compound & symmetry & theory & Drude plasma frequency [eV] \\
\hline
YRuZnGe2 (yttrium ruthenium zinc germanide) & I-4m2, No. 119 & ML-DFT (r2SCAN) & 3.7 \\
NiCoSe4 (nickel cobalt selenide) & P2_1/c, No. 14 & ML-DFT (r2SCAN) & 2.1 \\
Ca2Pt3ZnAl4 & P-4m2 & ML-DFT (r2SCAN) & 5.1 \\
Cu2SiTe4 & I-42m, No. 121 & ML-r2SCAN+rVV10 & 3.3 \\